* Li5ReO6 in No. 12, W_Re center, in the growth limit that most favours this defect: ML-r2SCAN with HSE06 band edges (remark: further charges may be stable) formation energy at the VBM for charge state -1 2.31 eV
* Sr(SCN)2 in C2/c, interstitial H, in the growth that favours it most: ML-r2SCAN with HSE06 band edges (remark: further charges may be stable) formation energy at the VBM for charge state -1 4.57 eV
* ZnFe2As2S3 in Pc, F on S's site, in the growth that favours it most: ML-r2SCAN with HSE06 band edges (remark: further charges may be stable) formation energy at the VBM for charge state -1 2.98 eV
* SrCuScSe2S in No. 63, Ca_Sc center, in the growth limit that most favours this defect: ML-r2SCAN with HSE06 band edges (remark: further charges may be stable) formation energy at the VBM for charge state -1 0.99 eV
* Ba2Y2O5 in No. 12, Pd_O center, in the growth limit that most favours this defect: ML-r2SCAN with HSE06 band edges (remark: further charges may be stable) formation energy at the VBM for charge state -1 5.41 eV
* Cd3BeSe4 in No. 215, H_i center, in the growth limit that most favours this defect: ML-r2SCAN+rVV10 with HSE06 band edges (remark: further charges may be stable) formation energy at the VBM for charge state -1 3.53 eV
* CdZnIn4Se4S4 in No. 6, I_S center, in the growth limit that most favours this defect: ML-r2SCAN+rVV10 with HSE06 band edges (remark: further charges may be stable) formation energy at the VBM for charge state -1 3.24 eV
* Cu6TaNbSe8 in No. 216, F_Se center, in the growth limit that most favours this defect: ML-r2SCAN with HSE06 band edges (remark: further charges may be stable) formation energy at the VBM for charge state -1 4.63 eV
* ErNaS2 in R-3m, substitutional Fe on the Er site, at the allowed chemical potentials that minimize its formation energy: ML-r2SCAN with HSE06 band edges (remark: further charges may be stable) formation energy at the VBM for charge state -1 2.63 eV
* CaF2 in Fm-3m, La on Ca's site, in the growth that favours it most: ML-r2SCAN with HSE06 band edges (remark: further charges may be stable) formation energy at the VBM for charge state -1 10.28 eV
* CuIn3P2Te2 in P-4m2, interstitial H, in the growth that favours it most: ML-r2SCAN+rVV10 with HSE06 band edges (remark: further charges may be stable) formation energy at the VBM for charge state -1 2.51 eV
* Tb2S3 in Pnma, Bi on S's site, in the growth that favours it most: ML-r2SCAN with HSE06 band edges (remark: further charges may be stable) formation energy at the VBM for charge state -1 2.75 eV